According to ML-r²SCAN with HSE06 band edges, substitutional N on the O site in Ga4SnO8 in #12 (in the growth that favours it most) (remark: further charges may be stable) has a defect formation energy at mid-gap of 2.71 eV. At the ML-HSE06 level, TlTe2HC2O8 in #1 shows a predicted energy gap of 4.31 eV. According to ML-r2SCAN, the (02-21) surface of Hf2PtAl3 in R-3m has a WF of 4.09 eV. At the ML-r2SCAN level, Zr4MgPd in P4/mmm shows a predicted energy gap of 0.00 eV. At the ML-r2SCAN level, CrRh9Co2 in #123 shows a predicted energy gap of 0.00 eV. At the ML-r2SCAN level, a-HfO2 with a Ga3Co overlayer (remark: a learned potential made the glass; this method failed a lab check) shows an EWF of 3.83 eV. According to ML-r²SCAN on a learned potential's paths, Y migration by the vacancy mechanism in Y3B4 in P4/mnc (path: the easiest) has an Em of 1.43 eV. According to an ML model of the study of adsorption in HSE06+D4 (starting from r²SCAN's structures), the (100) surface of Ti3InCu in Pm-3m has a HSE06+D4 adsorption energy of oxygen of -3.43 eV.